Estimates, from a fitted model

ML-estimated linear thermal expansion coefficient [10⁻⁶ K⁻¹]:
Sr2Co0.8Ni0.2Zr2Se7: 12.7
orthorhombic LaCr0.69Mg0.31O3 (lanthanum chromium magnesium oxide) (Pnma, No. 62): 9.3
Mo-V compound Mo0.1V0.9: 8.7
H5O10P3: 27.7
MgAsH13O9: 25.0
Ba0.671Eu0.33TiO2.87: 10.3
Zr2CSe0.95S0.05: 9.1
orthorhombic SrKCl3 (strontium potassium chloride) (Pnma, No. 62): 32.3